Estimated by a model fitted to DFT

{"compound": "monoclinic hafnia", "system": "Sc-Cu pair (Sc_Hf–Cu_Hf)", "method": "ML-predicted HSE06", "binding energy (positive if they attract) (Cu_Hf(0) + Sc_Hf(-1) → Cu_Hf–Sc_Hf(-1)) [eV]": 0.5}
{"compound": "3C-SiC", "space_group": "F-43m", "system": "Ag on Si's site next to Cl on C's site", "method": "surrogate HSE06", "binding energy (positive if they attract) (Ag_Si(-2) + Cl_C(+1) → Ag_Si–Cl_C(-1)) [eV]": 3.7}
{"compound": "monoclinic gallium(III) oxide", "system": "Fe-Sc pair (Feᵢ–Sc_Ga)", "method": "ML-predicted HSE06", "binding energy (positive if they attract) (Fermi level at the conduction band's bottom) [eV]": 0.17}
{"compound": "GaAs (gallium arsenide)", "system": "N-Li pair (Nᵢ–Liᵢ)", "method": "surrogate HSE06", "binding energy (positive if they attract) (Fermi level at mid-gap) [eV]": 0.86}